Throughout this document, values are a machine-learned model's estimates of what the named functional would produce, not calculations or measurements. Some random noise has been added.

In estimated DFT (r2SCAN), the energy of segregation (dopant at the optimal interface site minus dopant in the semiconductor) associated with one Te atom in place of a host Si atom placed at the LaTe (relaxed from COD 4344351)-on-SiGe (001) interface (remark: an idealized interface) is -2.0 eV.
The estimated DFT (r2SCAN) number for the segregation energy of Mn at an interstitial site at the plane of contact between Os and Si (001) (remark: an idealized interface) is about -2.18 eV.
For an extra Au atom between lattice sites placed at the V3Rh-on-Ge (111) interface (remark: an idealized interface), the segregation energy expected from estimated DFT (r2SCAN) is about -2.65 eV.
If estimated DFT (r2SCAN) is used for Zr2Rh on Ge (111) with a single O interstitial at the interface (remark: an idealized interface), the resulting solute segregation energy (energy with the dopant at its preferred interface site less that with it in the semiconductor) is -2.46 eV.
Result for a-Lu0.8Nb0.2O1.7 on Ge (001) with an extra Zn atom between lattice sites at the interface (remark: an idealized interface; a learned potential made the glass), estimated DFT (r2SCAN) level, solute segregation energy (energy with the dopant at its preferred interface site less that with it in the semiconductor): -2.55 eV.
Question: For an extra Co atom between lattice sites at an interface site in the TaPd2/Ge (110) stack (remark: an idealized interface), what is the segregation energy (best interface site versus semiconductor bulk, negative values favour pile-up) in estimated DFT (r2SCAN)? Answer: -2.1 eV.
According to estimated DFT (r2SCAN), the energy of segregation (dopant at the optimal interface site minus dopant in the semiconductor) for one Mo atom in an interstitial position at an interface site in the SrSi/Ge (001) stack (remark: an idealized interface) equals -2.0 eV.
Within estimated DFT (r2SCAN), the best-site segregation energy for the Pt2Si/Si (110) heterointerface hosting the Co interstitial (remark: an idealized interface) comes to -1.2 eV.
With estimated DFT (r2SCAN), the segregation energy (best interface site versus semiconductor bulk, negative values favour pile-up) for a-In0.9P0.1O1.6 on Si (001) with a substitutional C atom at the interface (remark: an idealized interface; a learned potential made the glass) is -1.08 eV.
This section concerns the W_i defect where Hf2Ga3 meets Ge (111) (remark: an idealized interface), whose solute segregation energy (energy with the dopant at its preferred interface site less that with it in the semiconductor) in estimated DFT (r2SCAN) is -3.1 eV.
